Machine-learning estimates, not calculations

formula & theory & remark & W_sep [J/m^2] \\
\hline
α-Pt2Si(101)/tetragonal Ba2CaWO6(110) & surrogate r²SCAN+rVV10 & this method failed a lab check: work of separation & 1.34 \\
rhombohedral InGaZnO4(11-20)/rhombohedral Ca2PI(0001) & surrogate r²SCAN+rVV10 & - & 0.34 \\
cubic GaAs(100)/tetragonal AlInP2(001) [zincblende (100)] & surrogate r²SCAN+rVV10 & - & 2.15 \\
L12 Ni3Si(110)/CsCl-type PrHg(110) & surrogate r²SCAN+rVV10 & - & 3.24 \\
tetragonal YSi2(001)/hexagonal Tc(10-10) & surrogate r²SCAN+rVV10 & - & 4.23 \\
hexagonal Tc(10-10)/orthorhombic CaTiO3(010) & surrogate r²SCAN+rVV10 & this method failed a lab check: work of separation & 2.01 \\
cubic HfN(100)/monoclinic NbTe2(20-1) & surrogate r²SCAN+rVV10 & - & 1.56 \\
monoclinic Ni3Sn4(001)/cubic Mg2Sn(111) & surrogate r²SCAN+rVV10 & this method failed a lab check: work of separation & 1.11 \\
trigonal Ge2Sb2Te5(0001)/tetragonal Cs2HgO2(001) & surrogate r²SCAN+rVV10 & - & 0.21 \\
Be(0001) on top of Si-ended Ti3SiC2(0001) & surrogate r²SCAN+rVV10 & this method has passed no lab check, and failed one on pairs that react & 2.56 \\
scheelite-type CaZnF4(001)/monoclinic AlGa3N4(010) [wurtzite (11-20)] & surrogate r²SCAN+rVV10 & - & 2.3 \\
hexagonal WC(10-10)/stannite Cu2CdGeTe4(110) & surrogate r²SCAN+rVV10 & this method failed a lab check: work of separation & 1.38 \\
cubic LuRh2(110)/tetragonal V8N(100) & surrogate r²SCAN+rVV10 & - & 5.21 \\
cubic HfRu(100)/pyrite-type PdSb2(110) & surrogate r²SCAN+rVV10 & - & 3.39 \\
cubic CoAl(100)/tetragonal AlInAs2(100) [zincblende (110)] & surrogate r²SCAN+rVV10 & this method failed a lab check: work of separation & 3.63 \\
I4/mmm TiGa3(001) on P63mc GaN(10-10) & surrogate r²SCAN+rVV10 & this method failed a lab check: work of separation & 2.08 \\
P21212 As2SO6(001) on I4122 CdAs2(110) & surrogate r²SCAN+rVV10 & - & 0.59 \\
cubic Yb(100)/spinel ZnCr2O4(100) & surrogate r²SCAN+rVV10 & this method failed a lab check: work of separation & 3.1 \\
R-3m MoB2(10-11) on C2/m MgV2O6(10-1) & surrogate r²SCAN+rVV10 & this method failed a lab check: work of separation & 2.01 \\
cubic Ca(111)/cubic BAs(111)B & surrogate r²SCAN+rVV10 & this method failed a lab check: work of separation & 2.15 \\
hexagonal Tm(0001)/L12 HfIr3(111) & surrogate r²SCAN+rVV10 & - & 4.28 \\
cubic HoTl(111)/cubic Mg2Sn(111) & surrogate r²SCAN+rVV10 & this method failed a lab check: work of separation & 1.4 \\
L12 ThRh3(100)/cubic ZnSe(110) & surrogate r²SCAN+rVV10 & this method failed a lab check: work of separation & 2.43 \\
cubic LaCd(110)/tetragonal TaAs(103) & surrogate r²SCAN+rVV10 & - & 2.1 \\